Estimates, from a fitted model

Columns: ML-estimated Debye characteristic temperature [K]; ML-estimated thermal conductivity κ [W/(m K)]; ML-estimated atomic volume [Å³]; ML-estimated bulk modulus [GPa]; ML-estimated Young modulus [GPa]
P4Se16Ir3 | 184 3.6 24.1 28.6 41.8
PrNi4B | 396 28 12.96 154 175
Ba0.9Eu0.1Ge3Pt (I4mm) | 262 17 21.6 84 103
Nb2SiRh | 376 11 15.42 227 286
CaCu2P2 | 357 19 15.92 88 128
SrAg2GeSe4 | 176 0.51 25.3 40.6 39.7
SiAs3 (Im-3) | 288 15 20.1 53 78
CsLiCuCl4 | 163 0.8 26.3 17.0 18.3
VOsSb | 275 11 18.08 159 150
Ca6ZrCdN6 | 466 2.3 16.27 94 136
GdCrIn0.15Ge2.85 | 285 2.9 18.29 90 135
PrAl2Si2 | 375 32 21.2 80 105
MnCu | 359 50 13.33 99 128
EuAsPd3 | 193 9 18.10 99 92
CaS2F10 | 199 1.2 15.43 10.8 14.8
Sc4CoSe7 | 278 2.1 22.9 61 75
Au0.1Pd0.9Te2 | 207 15 24.2 63 72
MnAs0.92Pd0.08 | 301 3.7 16.71 61 97
CsY2CuSe4 | 225 1.2 27.0 47.1 65
ArLi2As4Ru4 | 301 10 16.22 102 129
NdPd3Si2 | 297 13 16.71 135 135
Cr3AlC | 600 12 11.42 174 276
TaFe1.23S2.85Se0.15 | 285 2.7 17.73 63 86
LaSc2 | 230 10 28.8 43.4 55